Surrogate-model predictions

Q: What does ML-r2SCAN+rVV10 give for tetragonal TiAl(101) on top of hexagonal Na3P(10-10) (remark: this method failed a lab check: work of separation)?
A: The work of separation (WoS) is 1.1 J m⁻².

Q: What does ML-r2SCAN+rVV10 give for cubic CsAu(100) on top of cubic MgO(100)?
A: The work of separation (WoS) is 0.4 J m⁻².